Estimates for ideal, clean interfaces

cubic AgBr (100) on rhombohedral AgScO2 (01-12) by ML-r²SCAN+rVV10 => work of separation 0.63 J/m²